Machine-learning estimates for materials that may not exist (not calculations)

[ML-r²SCAN+U] NaLi2Fe3Se6 in P1, no. 1: bulk elastic modulus = 26.9 GPa
[ML-r²SCAN+rVV10] Sb in R-3m, no. 166, dilute Co solute: heat of solution with respect to the pure elemental solute = 1.56 eV
[ML-HSE06 + spin-orbit coupling] junction between InP0.3125As0.6875 and In0.4375Al0.5625As0.9375Sb0.0625 (substrate: Zn0.25Cd0.75Se(001)) (remark: this method failed a lab check): band offset CBM(In0.4375Al0.5625As0.9375Sb0.0625) − CBM(InAs0.6875P0.3125) = 0.57 eV
[ML-r2SCAN] glassy Sn0.25Ge0.17Te0.46S0.12 (remark: a learned potential made the glass): ε(0) = 36.4
[ML-r²SCAN+rVV10 with HSE06 band edges] CaCd2Sb2(10-11) (P-3m1) covered by SrTe(100) (Fm-3m): band offset VBM(SrTe) − VBM(CaCd2Sb2) = -1.31 eV
[ML-r²SCAN+U] ZnInCrO4 in Imma, no. 74, absolute temperature 300 K: monoisotopic lattice thermal conductivity = 23.2 W/mK
[ML-r2SCAN] melt-quenched amorphous W0.61Fe0.23B0.16 (remark: a learned potential made the glass): mass density = 15.62 g/cc
[ML-r2SCAN] Bi in R-3m, no. 166, (0001) face: *OOH adsorption energy ΔE from r2SCAN = 4.10 eV
[ML-r²SCAN+rVV10] glassy Te-Ti-As (30 at.% Ti and 10 at.% As, balance Te) (remark: a learned potential made the glass): mass density = 5.20 g/cc
[ML-r2SCAN] Mg4ThN4 in Cmmm, no. 65, v_N⁰ defect, in the nitrogen-rich limit: defect formation enthalpy ΔHf = 2.94 eV
[ML-r²SCAN+rVV10] Pt(111) bonded to S-terminated 211 MAX-structured Ti2SC(0001) (remark: this method failed a lab check): work of separation = 1.95 J/m²
[an ML model of a dielectric-dependent hybrid + spin-orbit coupling] junction between SrSn0.5Hf0.5O3 and Sr0.5Ba0.5ZrO3 (substrate: SrTiO3(001)) (remark: this method failed a lab check): band offset VBM(SrHf0.5Sn0.5O3) − VBM(Ba0.5Sr0.5ZrO3) = -0.26 eV